Estimates from a network trained on simulations for materials that may not exist (not calculations):

formula & space group & system & functional & surface energy per unit area [J/m^2] \\
\hline
NbIn31P32 & P-43m & (331) surface & ML-r2SCAN+rVV10 & 0.99 \\
Ga$_{2}$Fe$_{2}$RuPbO$_{10}$(001) surface & P-1 & - & ML-r2SCAN & 0.68 \\
Ag$_{2}$Au$_{4}$In(411) surface & I4/mmm & - & ML-r2SCAN & 0.83 \\
NaIn$_{4}$(314) surface & I4/mmm & - & ML-r2SCAN & 0.44 \\